# Output of a DFT surrogate (not calculations)

Q: What does ML-r²SCAN give for a (112)-oriented RhCo6Ir surface (P4/mmm)?
A: The work function φ is 5.06 eV.